Estimates only: a machine-learned model predicted what each named method would give, and no value below is a calculation or measurement. Some random noise has been added.

With exchange and correlation described by ML-estimated HSE06, the pair dissociation energy (energy needed to split the neutral pair into isolated neutral defects) for Cr occupying one Ti site in the first coordination shell of Cl at a site normally held by O in SrTiO3 (I4/mcm) is 2.9 eV.
In the case of the first-neighbour pair formed by Sb occupying one O site and substitutional Mn on the Sr site in tetragonal SrTiO3, the pair binding strength (energy by which the neutral pair lies below its separate neutral constituents) from ML-estimated HSE06 is about 5.29 eV.
Applied to N at an interstitial site at the junction of CuAl2 and Ge(110) (remark: an idealized interface), ML-estimated r2SCAN gives the segregation energy per atom (most stable interface position minus a position inside the semiconductor) as -3.9 eV.
For a system consisting of an extra Zn atom between lattice sites and one Pd atom in place of a host Ge atom side by side in SiGe (F-43m), the ML-estimated HSE06 binding energy (energy released when two neutral defects form a neutral pair) is about 1.7 eV.
For the O_i defect next to one As atom in place of a host S atom in bulk 2H-MoS2, the pair binding energy (neutral charge states, negative if unbound) at the ML-estimated HSE06 level of theory is 0.33 eV.
Note on substitutional S on the Si site at the interface of Si(110) with an overlayer of PdSn3 (remark: an idealized interface): interface segregation energy (lowest-energy interface site minus semiconductor bulk site) with ML-estimated r2SCAN is -2.74 eV.
If you need the segregation energy for substitutional Sn at the Pt2Sn3/Si(110) interface (remark: an idealized interface), ML-estimated r2SCAN gives -0.5 eV.
